* glassy Te0.68Ge0.17Se0.15: ML-r2SCAN+rVV10 (remark: a learned potential made the glass) material density 5.28 g cm⁻³
* CoScTe in Cmcm: ML-r2SCAN+rVV10 B0 52 GPa
* (332) RhCe2 surface in I4/mcm, tetragonal: ML-r²SCAN E_vac − EF 2.92 eV
* interface of β-Al0.5In0.25Ga1.25O3 with β-AlIn0.5Ga0.5O3 (substrate: β-Al0.75In0.5Ga0.75O3(−201)): an ML model of a dielectric-dependent hybrid + spin-orbit coupling (remark: this method failed a lab check) Ev(β-Al0.5In0.25Ga1.25O3) - Ev(β-AlIn0.5Ga0.5O3) 0.01 eV
* Nb2ZrCa3O9 in P-3m1, trigonal: ML-r2SCAN+U ωp 2.74 eV
* (311) Au17Li15 surface in Fm-3m, cubic: ML-RPBE RPBE adsorption energy of N 1.19 eV
* (212) InZrY2 surface in P4/mmm, tetragonal: ML-RPBE RPBE adsorption energy of H -0.94 eV
* Cs2Rb2HfS4 in P-1, (011) surface: ML-r²SCAN surface energy σ 0.18 J/m²
* Ni3B3Ge2TaO14 in P321, trigonal: ML-r²SCAN valence-band hole effective mass 7.5 m₀
* (110) MgSSbP surface in P4mm, tetragonal: ML-r2SCAN+rVV10 E_vac − EF 4.35 eV
* Cs12Ag5BiCuSc5Te24 in F222: ML-r²SCAN B0 15.2 GPa
* interface of Zn0.125Cd0.6875Mg0.1875S with In0.25Al0.6875Ga0.0625As (substrate: InP(001)): ML-HSE06 + spin-orbit coupling (remark: this method failed a lab check) Ev(Zn0.125Cd0.6875Mg0.1875S) - Ev(In0.25Al0.6875Ga0.0625As) -1.28 eV
* K6CaBe3Sn7Te17 in P-1: ML-r²SCAN valence-band hole effective mass 1.69 m₀
* Ca5Ga6O14 in Cmc21, Cr on Ga's site: ML-HSE (remark: further charges may be stable) E(-1/0) - E_VBM 4.43 eV
* TiNb3In2C2 in P3m1, (11-20) surface: ML-r²SCAN E_vac − EF 3.66 eV
* TcO2 in Fm-3m, O migration by the vacancy mechanism, charge: -2, path: the easiest: ML-r2SCAN on a learned potential's paths Em 1.34 eV
* glassy Se0.49Si0.29Fe0.22: ML-r2SCAN with HSE06's shift (remark: a learned potential made the glass; this method failed a lab check) predicted band gap energy by the Tauc method 2.02 eV
* La2NiPdGe4 in Amm2: ML-r²SCAN rigidity modulus 48.0 GPa
* InY2CuSe4 in Pmn21, orthorhombic, carriers: holes: ML-HSE06 with spin-orbit coupling where it matters, averaged at 300 K, over all directions HSE06 mean hole effective mass mh* 0.61 m₀
* (120) Ag3SbO4 surface in Pmn21, orthorhombic: ML-r²SCAN surface energy σ 0.44 J/m²
* InScMgSe3 in Cmcm, orthorhombic: ML-r2SCAN+rVV10 average electron effective mass 0.88 m₀
* Na3Ga2N3 in Cmcm: ML-HSE predicted band-gap energy 2.02 eV
* Sr0.5Ca0.5TiO3/KTaO3 on LSAT(001): an ML model of a dielectric-dependent hybrid + spin-orbit coupling (remark: this method failed a lab check) Ec(KTaO3) - Ec(Sr0.5Ca0.5TiO3) -0.22 eV
* rutile-type ruthenium dioxide (100) deposited on rhombohedral Ba3Nb2O8(01-12): ML-r2SCAN+rVV10 with HSE06 band edges (remark: this method failed a lab check) electron Schottky barrier 3.71 eV